ML-r²SCAN gives Pd2NiHf (P63/mmc) a modulus of rigidity of 83 GPa. ML-r2SCAN with HSE06 band edges predicts that PtCoO2/Si(100), with In segregation (remark: this method failed a lab check) has an E_c − E_F at the interface of 0.43 eV. ML-r²SCAN predicts that Ce3LaI6N2 (C2/m) has a B_0 of 19.1 GPa. ML-r2SCAN+rVV10 predicts that C17H10ClNO3 (P-1) has an electron effective mass of 7.4 m₀. ML-HSE predicts that ordered AgIn0.5Al0.5O2 (C2/m) has a predicted energy gap of 2.12 eV. ML-GGA-PBEsol gives the (10-11) surface of Cu2HfIn (P63/mmc) a γ_surf of 1.88 J/m2. ML-r2SCAN+rVV10 with HSE06 band edges gives I-42d CuBSe2(103) on R-3m CuRhO2(11-20) a valence band step from CuRhO2 to CuBSe2 of 0.47 eV. ML-r2SCAN+rVV10 gives the Ca–As antisite pair in Ca4As2O (I4/mmm) (charge: 0) an E_f (close antisite pair) of 7.83 eV.